| Formula | Functional | Remark | Result |
|---|---|---|---|
| Sb (0001) contact to 1L PtTe$_{2}$ | ML-r²SCAN+rVV10 with HSE06 band edges | this method failed a lab check | n-type Schottky barrier height 0.41 eV |
| Tl/c-BN (001) Schottky junction | ML-DFT (r2SCAN) | - | interfacial energy per unit area (γ$_{int}$) 5.07 J/m2 |
| amorphous Sn53In27La20 oxide | ML-r²SCAN+rVV10 | a learned potential made the glass | per-atom formation energy -2.14 eV atom⁻¹ |
| Ag host with Sn solute at T = 450 K | ML-DFT (r2SCAN) | - | ΔG$_{seg}$ at grain boundaries -0.16 eV |